Predictions of a model fitted to DFT for possibly hypothetical materials:

SrBeGe4N4 in Pm by ML-DFT-r2SCAN => square of the largest thickness-shear coupling factor k 2.2 %
(10-10) Be3Al3TaSi2O14 surface in P321 by ML-DFT-r2SCAN => filled surface-state position with respect to the VB maximum 0.73 eV
C10H7FN2O2 in P-1 by ML-r2SCAN+rVV10 => m*_DOS (electrons) 6.8 m_e
K3MoO3F3 in R3 by ML-r2SCAN+SOC => spin-splitting energy ΔE (VB) 0.19 meV
Hg2GeSiN4 in I-4 by ML-DFT-r2SCAN => IR intensity summed over all modes 9242 km/mol
Th5Pd2Au in I4/mcm by ML-DFT-r2SCAN => light transmittance τ_v of a 10 nm layer 20.7 %
La6RhPdPt2 in R3 by ML-DFT-r2SCAN => minimum unscreened plasma energy over polarizations 1.98 eV
GaRuO3 in P-31m by ML-DFT-r2SCAN => speed of sound (transverse waves) 3.53 km/s
Au4Tl2Pt in P21 by ML-DFT-r2SCAN => cell volume per atom 21.3 Å³ per atom
P4/mmm CoPt(001) on F-43m GaSb(110) by ML-r2SCAN+rVV10 => d_min (film–substrate) 2.47 Å
Cs2CeNp2Te6 in C2/m by ML-r2SCAN+rVV10 shifted to the HSE06 gap => long-wavelength limit of the optical refractive index n_∞ 2.63
NbP4 in C2/c by ML-DFT-r2SCAN => maximum ρλ over the transport axes 34.1 ×10⁻¹⁶ Ω m²